Estimates, from a fitted model

Columns: ML-estimated band-gap energy [electron volts]; ML-estimated volume per atom [Å³]; ML-estimated total thermal conductivity [W m⁻¹ K⁻¹]; ML-estimated ΔH_f [eV/atom]; ML-estimated Young's modulus [GPa]
Sr<sub>0.04</sub>Pb<sub>0.96</sub>O<sub>0.55</sub>Se<sub>0.35</sub>S<sub>0.1</sub> 1.1 23.8 0.78 -0.92 52
Fd-3m Sn2.94In0.06N4 1.7 13.01 25.3 0.01 244
ZnS<sub>2</sub>O<sub>5</sub> (Pbcn, #60) 4.6 13.69 2.03 -1.42 45.2
NiZrCsS<sub>3</sub> 0.9 23.6 1.00 -1.43 54
ZnCr<sub>4</sub>FeO<sub>8</sub> 2.5 10.42 6.4 -2.21 195
SnCd<sub>3</sub>Cs<sub>4</sub>I<sub>12</sub> 2.3 44.3 0.242 -1.11 18.3
TaNaS<sub>3</sub> 1.3 21.2 1.13 -1.17 51
ScAgSiSe<sub>4</sub> (P2<sub>1</sub>/c, #14) 1.7 23.3 0.89 -0.96 52
Li1.5Cu0.5ZnSnS4 2.1 20.7 2.61 -0.93 56
Fe<sub>0.17</sub>Zr<sub>0.95</sub>La<sub>0.05</sub>S<sub>2</sub> 0.76 21.2 1.58 -1.73 86
Sr3Sn2O5Cl4 3.8 18.51 1.74 -2.50 71
LuLa(AlSe3)2 2.1 24.9 0.74 -1.60 63
DyAs<sub>3</sub>S<sub>6</sub> 1.6 22.2 1.03 -0.70 45.3
Cu<sub>1.6</sub>Cd<sub>0.1</sub>Zn<sub>1.15</sub>Sn<sub>0.98</sub>Se<sub>4</sub> 1.1 23.3 2.60 -0.52 64
MgTiSe3 0.69 21.9 1.22 -1.30 70
Ho<sub>1.6</sub>Sc<sub>0.4</sub>O<sub>3</sub> (R-3c, #167) 5.8 13.98 5.1 -3.94 193
Li<sub>0.03</sub>Na<sub>0.97</sub>P<sub>4</sub>N<sub>7</sub> 4.9 10.99 10.3 -0.58 191
Rb3K(MoO4)2 4.8 19.44 1.38 -2.22 31.0
KSF<sub>7</sub> 7.8 13.99 1.12 -2.13 13.6
Cs2SnBr0.29Cl5.71 4.4 31.2 0.69 -1.79 13.7
AgAlSiO4 4.5 13.52 2.05 -2.62 82
PdCu<sub>0.3</sub>Co<sub>0.7</sub>O<sub>2</sub> 1.1 10.69 40.4 -0.97 150
Ga<sub>0.48</sub>In<sub>0.52</sub>N 1.8 13.35 40.1 -0.37 199
Nd<sub>2</sub>Na<sub>3</sub>CsSe<sub>5</sub> 2.4 29.6 0.90 -1.72 44.4